Surrogate-model predictions

ML-predicted HSE06 gives the As_Zn-Na_i complex in wurtzite ZnO a fixed-charge binding energy (q = +2) of -0.4 eV.

ML-predicted HSE06 predicts that a complex of a vacant N site and Si substituting for Ga at nearest-neighbour separation in wurtzite GaN in P63mc has a fixed-charge binding energy (q = +4) of -1.58 eV.

estimated HSE06 predicts that a complex of Ge substituting for Si and an In_Si substitution in beta-Si3N4 in P63/m has a binding energy (positive if they attract) (Ge_Si(0) + In_Si(-1) → Ge_Si–In_Si(-1)) of -0.09 eV.

surrogate HSE06 gives the 1NN complex of the In-on-Ga substitution with F at a site normally held by As in ZB GaAs a binding energy for E_F pinned at mid-gap of 0.46 eV.

surrogate HSE06 gives Ag on the C sublattice in the first coordination shell of Na at an interstitial site in 4H-SiC a pair binding energy (Ag_C(0) + Na_i(+1) → Ag_C–Na_i(+1)) of 0.74 eV.

ML-estimated HSE06 gives the nearest-neighbour configuration of a single Zn atom replacing W and substitutional Y on the W site in tungstenite (WS2) in P63/mmc an energy lowering upon pairing, Y_W(-1) + Zn_W(-1) → Y_W–Zn_W(-2) of 0.37 eV.

ML-HSE06 gives beryllium at a hafnium site next to the hafnium vacancy in Hf0.5Zr0.5O2 in hafnia's polar orthorhombic form, with Hf and Zr in alternate (001) planes a binding energy of the complex formed via Be_Hf(-2) + v_Hf(-4) → Be_Hf–v_Hf(-6) of -0.52 eV.

estimated HSE06 predicts that the K_Hf-H_i pair in monoclinic HfO2 has an energy released by the reaction K_Hf(0) + H_i(+1) → K_Hf–H_i(+1) of 0.5 eV.

ML-HSE06 gives a Mg_Al substitution next to an extra, interstitial copper atom in theta-Al2O3 in C2/m a binding energy for E_F pinned at mid-gap of 0.82 eV.

estimated HSE06 predicts that a nearest-neighbor pair of Ta in place of one W atom and Ge replacing a W atom in bulk 2H-WSe2 has a binding energy for Ge_W(-1) + Ta_W(-1) → Ge_W–Ta_W(-2) of -0.47 eV.

ML-HSE06 gives interstitial K beside a Be atom occupying a Si site in alpha-quartz SiO2 in P3221 a binding energy (positive if they attract) (Be_Si(-2) + K_i(+1) → Be_Si–K_i(-1)) of 2.84 eV.

surrogate HSE06 gives the As_N-Ga_Al complex in wurtzite AlN a binding energy of the pair in charge state +2 of 0.29 eV.